Rough figures, taken from calculations and perturbed at random

Compound	Space group	System	Functional	Remark	Result
rhombohedral yttrium oxyfluoride	R-3m, No. 166	interstitial Be diffusion, charge state +2	approximate r2SCAN meta-GGA	-	migration barrier (within the (0 0 1) plane) 0.63 eV
SiGe	F-43m	Pt migration by the interstitial mechanism, ordered zinc-blende, charge 0	approximate r2SCAN meta-GGA	-	migration barrier (in all three dimensions) 0.33 eV
SrTiO3	I4/mcm	Br migration by the interstitial mechanism, tetragonal, charge +1	approximate r2SCAN meta-GGA	The lowest form's or the saddle's largest moves, in the smaller cell and then in HSE06, add up to over 0.8 Å, so HSE06's value is less sure	migration barrier (in all three dimensions) 1.5 eV
zinc blende ZnS	F-43m, No. 216	V_S-mediated N_S diffusion, charge state +1	approximate HSE06 hybrid DFT	-	migration barrier (in all three dimensions) 3.21 eV